Output of a DFT surrogate for materials that may not exist (not simulated directly).

Mg5Cd3AgPt4S (P-3m1) was studied in ML-r²SCAN, where its smallest principal Drude plasma energy ħω_p equals 4.0 eV. AlGa8SnPd (P4/mmm, #123) was studied in ML-r²SCAN, where its smallest principal Drude plasma energy ħω_p equals 6.4 eV. Within ML-r²SCAN, SrLaAg6 (Amm2) is found to have a smallest principal Drude plasma energy ħω_p of 3.4 eV. Within ML-r²SCAN, LuTi3PdPt2 (C2/m, #12) is found to have a smallest principal Drude plasma energy ħω_p of 2.2 eV. PrSeS (I4/mmm) was studied in ML-r²SCAN, where its smallest principal Drude plasma energy ħω_p equals 0.5 eV. Ca3Mg3ScTiAl4Ga8 (P4/nmm) was studied in ML-r²SCAN, where its smallest principal Drude plasma energy ħω_p equals 1.9 eV. Within ML-r²SCAN+rVV10, Au20H20F6O4NTe8 (P-1, #2) is found to have a smallest principal Drude plasma energy ħω_p of 0.6 eV. Within ML-r²SCAN, ZrTi2AuN (Fmmm, #69) is found to have a smallest principal Drude plasma energy ħω_p of 2.4 eV. Within ML-r²SCAN, LaY3Al8 (P3m1) is found to have a smallest principal Drude plasma energy ħω_p of 3.2 eV. Fe3Ni8 (Cmmm, #65) was studied in ML-r²SCAN, where its smallest principal Drude plasma energy ħω_p equals 5.9 eV. Within ML-r²SCAN, ScPd2Au6 (P42/mnm, #136) is found to have a smallest principal Drude plasma energy ħω_p of 4.6 eV. Within ML-r²SCAN, DyNiAl4 (Cmcm, #63) is found to have a smallest principal Drude plasma energy ħω_p of 3.0 eV. Within ML-r²SCAN, Pd3AgO (P21/m, #11) is found to have a smallest principal Drude plasma energy ħω_p of 2.5 eV. Mg10Sb3Ga3 (P-62m) was studied in ML-r²SCAN, where its smallest principal Drude plasma energy ħω_p equals 2.4 eV. Within ML-r²SCAN, Ge5SiN4 (Immm, #71) is found to have a smallest principal Drude plasma energy ħω_p of 1.6 eV. Rh2SiSb (P21/m) was studied in ML-r²SCAN, where its smallest principal Drude plasma energy ħω_p equals 2.6 eV. BaPd2GaSi (P4/nmm, #129) was studied in ML-r²SCAN, where its smallest principal Drude plasma energy ħω_p equals 3.4 eV. AuPd6Ga12 (R-3) was studied in ML-r²SCAN, where its smallest principal Drude plasma energy ħω_p equals 4.1 eV. Within ML-r²SCAN, Mg8Ni2Pt (Immm, #71) is found to have a smallest principal Drude plasma energy ħω_p of 4.4 eV. CaNi4P3 (Pnma) was studied in ML-r²SCAN, where its smallest principal Drude plasma energy ħω_p equals 2.2 eV. Within ML-r²SCAN, TiPtSi2 (Pnma) is found to have a smallest principal Drude plasma energy ħω_p of 1.8 eV. La3Gd6In3Sn2Sb4 (C2/m, #12) was studied in ML-r²SCAN, where its smallest principal Drude plasma energy ħω_p equals 1.5 eV. HfZnAl2 (Cmcm, #63) was studied in ML-r²SCAN, where its smallest principal Drude plasma energy ħω_p equals 4.1 eV. Within ML-r²SCAN, Ca2CoAl4Si2 (I4/mmm, #139) is found to have a smallest principal Drude plasma energy ħω_p of 1.8 eV.